Estimates, from a fitted model

# ML-estimated volume per atom [Å³]; ML-estimated bulk modulus [gigapascals]; ML-estimated Hill shear modulus [GPa]; ML-estimated characteristic Debye temperature [K]; ML-estimated thermal conductivity λ [W/(m K)]
FeTe4Mo, 24.6 36.1 20.6 180 2.49
NaMo2As3Au2O14, 14.14 49.3 23.6 280 1.68
NiH12O6Br8, 15.62 13.8 6.9 190 1.26
EuHMo2O8, 13.27 78 32.1 330 2.75
Rb2SCl6, 27.2 16.0 8.1 180 0.83
CuInSiTe4, 29.9 33.0 18.4 190 1.72
AgCu2TaTe4, 27.4 29.9 16.2 170 2.09
P2_1/c PbH7C3ClIn, 13.34 14.8 8.1 200 1.26
Na4Co3H18As4O24, 10.01 44.7 21.2 400 1.52
Zr2Au2Sn intermetallic, 19.90 130 45.1 230 10.7
Co0.2Pd0.8Pb0.94O2, 14.50 78 27.9 220 1.71
C8HClO2F5, 12.42 10.0 4.78 220 1.77
rubidium tin phosphide Rb2SnP2, 33.7 20.7 9.8 180 1.27
ErTa2CdNi2, 17.18 143 57 260 12.3
strontium vanadium platinum oxide SrV4Pt3O12, 10.51 224 91 470 3.87
Mg0.58Co0.42FeBO4, 9.59 165 76 630 5.5
Ba2Mg(Al3O6)2, 13.20 100 53 500 2.93
Nd2CuMo2S2O14, 13.83 61 29.4 340 1.82
Re0.75Mn0.25H5C5NClO4, 12.16 15.8 8.5 260 2.13
Cr4H6S3B8O8, 11.76 34.8 24.7 400 3.67
calcium antimonide CaSb, 31.5 42.0 23.3 250 2.09
Sr2MnIO6, 13.84 96 44.4 350 1.35
LiBO3Si2ClF4, 14.95 23.4 16.3 340 1.94
YbCo3N, 11.72 190 78 350 7.9
FeRuSbO6, 10.78 212 94 560 12.0
cobalt nickel germanide CoNiGe, 11.70 185 64 370 12.7
rubidium tantalum niobium oxide Rb3Ta2.5Nb2.5O14, 15.26 101 54 370 1.48
TbMgPt, 21.2 88 29.5 210 16.0
P21/c CaAl6O10, 11.62 141 61 680 4.84
C2S2BrN2, 19.25 10.0 5.6 180 2.42
YbGa5Pd intermetallic, 17.98 87 37.3 270 30.8
LuAlTeO6, 11.46 170 86 500 6.0